Estimated by a model fitted to DFT

With surrogate HSE06, we obtain for B on C's site next to interstitial Mn in diamond (C) a binding energy (positive if they attract) (B_C(-1) + Mn_i(0) → B_C–Mn_i(-1)) of 0.52 eV. Calculations on P on the Si site beside Ba replacing a Si atom in β-Si3N4 [P63/m] with estimated HSE06 yield a pair binding energy (Ba_Si(-1) + P_Si(+1) → Ba_Si–P_Si(0)) of 1.41 eV. With ML-predicted HSE06, we obtain for a single Nb atom replacing Zn with a single W atom replacing Zn as its nearest neighbour in sphalerite (ZnS) an energy gain upon Nb_Zn(+1) + W_Zn(+1) → Nb_Zn–W_Zn(+2) of -0.23 eV. With ML-HSE06, we obtain for a nearest-neighbor pair of iodine substituting for oxygen and a Ga_Al substitution in α-Al2O3 a reaction energy gain for Ga_Al(0) + I_O(+1) → Ga_Al–I_O(+1) of 0.31 eV. Calculations on one B atom in place of a host Zr atom in the first coordination shell of Si occupying one Zr site in monoclinic ZrO2 with ML-estimated HSE06 (remark: shallow levels aren't counted) yield a transition level above valence band (+2/+1) of 0.58 eV. With ML-estimated HSE06, we obtain for the 1NN complex of substitutional As on the Si site with one Cu atom in an interstitial position in silicon a binding energy (positive if they attract) (As_Si(+1) + Cu_i(+1) → As_Si–Cu_i(+2)) of -0.42 eV. With ML-predicted r2SCAN, we obtain for C migration by the interstitial mechanism in ZnO [P63mc] (wurtzite, charge 0) an activation energy for migration of 1.42 eV. With ML-HSE06, we obtain for a nearest-neighbor pair of an extra, interstitial iron atom and carbon at an oxygen site in β-Ga2O3 a complex binding energy, C_O(-1) + Fe_i(+1) → C_O–Fe_i(0) of 1.29 eV. With ML-estimated HSE06, we obtain for a nearest-neighbor pair of a H_i interstitial and a chromium atom at an interstitial site in 4H-SiC [P63mc] an equilibrium binding energy at mid-gap of 1.29 eV. With ML-estimated r2SCAN, we obtain for Au atom at an interstitial site [+3] in rock-salt MgO a migration barrier of 1.57 eV. Calculations on Li in place of one Al atom next to interstitial N in w-AlN with ML-estimated HSE06 (remark: shallow levels aren't counted) yield a thermodynamic charge transition level (+1/0) from the valence band of 1.43 eV. Calculations on Si on P's site next to Zn on In's site in zinc-blende InP with ML-HSE06 yield a binding energy of the +2 complex of 0.44 eV. Calculations on Cl on Se's site next to Zn on W's site in 2H-WSe2 with surrogate HSE06 yield a binding energy (positive if they attract) (Cl_Se(+1) + Zn_W(-2) → Cl_Se–Zn_W(-1)) of 1.59 eV. With surrogate HSE06, we obtain for the nearest-neighbour pair of a vacant In site and Cd on the In sublattice in cubic In2O3 a binding energy (positive if they attract) (Fermi level at the conduction band's bottom) of -1.05 eV. With surrogate HSE06, we obtain for F substituting for O and an extra Li atom between lattice sites side by side in alpha-quartz GeO2 a reaction energy gain for F_O(+1) + Li_i(+1) → F_O–Li_i(+2) of -0.62 eV. Calculations on N-site Ge with an adjacent N vacancy in TaN [P-6m2] (WC-type) with ML-predicted r2SCAN yield a migration energy of 5.27 eV. Calculations on a C_i interstitial beside a Ba atom occupying a Si site in alpha-quartz SiO2 [P3221] with ML-HSE06 yield a binding energy of the complex formed via Ba_Si(-2) + C_i(0) → Ba_Si–C_i(-2) of 1.19 eV. With ML-HSE06, we obtain for C at a Sn site paired with interstitial Na in rutile SnO2 a binding energy, neutral complex from neutral partners of 0.8 eV. Calculations on a nearest-neighbor pair of S in place of one F atom and Cd on the Ca site in CaF2 [Fm-3m] with estimated HSE06 (remark: shallow levels aren't counted) yield a +1/0 ionization level above the VBM of 3.72 eV. With ML-estimated HSE06, we obtain for a complex of substitutional Te on the O site and an extra O atom between lattice sites at nearest-neighbour separation in cubic Y2O3 [Ia-3] (remark: shallow levels aren't counted) a transition level below conduction band (+4/+2) of 5.21 eV. With ML-predicted HSE06, we obtain for Te on the O sublattice with Mg at a site normally held by Hf as its nearest neighbour in HfZrO4 [Pc] (an ordered alloy) (remark: shallow levels aren't counted) a ε(+4/+2) − E_V of 1.55 eV. Calculations on C_i in the 0 charge state in ZrSiO4 [I41/amd] (zircon-type) with ML-estimated r2SCAN yield a rate-limiting migration barrier of 1.91 eV. With ML-estimated r²SCAN, we obtain for vanadium diffusing interstitially in zinc-blende aluminum arsenide [#216] (q = -1) a migration barrier of 1.32 eV. With ML-estimated HSE06, we obtain for interstitial C immediately neighbouring Ge substituting for Ti in tetragonal SrTiO3 [I4/mcm] (remark: shallow levels aren't counted) a 0/-1 charge-state transition energy above the VBM of 3.08 eV.